Surrogate-model predictions

With ML-estimated r²SCAN+rVV10, we obtain for P42/nmc Nb4O5(100) on Pm-3m SmRh(110) an ideal work of separation of 3.47 J m⁻².